Output of a DFT surrogate for possibly hypothetical materials (not first-principles results):

We ran ML-r2SCAN on ordered Mg$_{0.6}$Cd$_{0.4}$S (space group I-4m2) and found that its estimated band gap is 2.7 eV.
We ran ML-r²SCAN+rVV10 with HSE06 band edges on the interface between indium(101) and potassium magnesium fluoride (110) and found that its electron barrier is 3.0 eV.
When a film of PbTa on a-ZrO$_{2}$ is calculated with ML-r2SCAN (remark: a learned potential made the glass), the unrelaxed work of separation is 0.4 J/m².
When F$_{6}$K$_{2}$MoZn (space group Pmmn) is calculated with ML-r²SCAN+U+rVV10, the estimated band gap is 3.1 eV.
We ran ML-r2SCAN on amorphous Sn–Ge–Te–Se (9 at.% Sn, 30 at.% Ge, 17 at.% Te and 44 at.% Se) (remark: a learned potential made the glass) and found that its static dielectric constant is 20.
When a film of MnRu on a-Al$_{2}$O$_{3}$ is calculated with ML-r2SCAN (remark: a learned potential made the glass; this method failed a lab check), the effective work function is 4.4 eV.
When ilmenite-type MnO$_{3}$Zn (for T = 300 K) is calculated with ML-r²SCAN+U, the isotopically pure lattice thermal conductivity is 10 W/(m K).
We ran ML-r²SCAN with HSE06 band edges on the diamond(001)/Pd$_{2}$Ga interface (remark: this method failed a lab check) and found that its electron barrier is 4.5 eV.
We ran ML-r²SCAN+rVV10 on BeMg$_{2}$Sb$_{2}$ (space group P-3m1) (remark: without LO-TO splitting) and found that its highest zone-center phonon is 370 cm-1.
We ran ML-r²SCAN+rVV10 on C12H26Br4N2O2Pt (space group P-1) and found that its bulk modulus is 12 GPa.
When Al$_{7}$As$_{7}$Si$_{4}$ (space group P3m1) is calculated with ML-HSE06, the estimated band gap is 1.3 eV.
When amorphous Cr34Mg34K32 oxide is calculated with ML-r2SCAN (remark: a learned potential made the glass), the static dielectric constant is 9.
We ran ML-r2SCAN on the Pd impurity in Au at T = 400 K and found that its free energy of segregation to grain boundaries is -0.1 eV.
We ran ML-r2SCAN on IrMn$_{5}$Pt$_{6}$ (space group Immm) and found that its plasma frequency is 3.0 eV.
We ran ML-r²SCAN+rVV10 on Cs$_{2}$LiSb$_{2}$Sc (space group Ibam) and found that its hole mass is 0.8 m_e.
We ran ML-r²SCAN and r²SCAN+rVV10 on Sb3ScSe6 (space group P21/m) and found that its electronic permittivity is 13.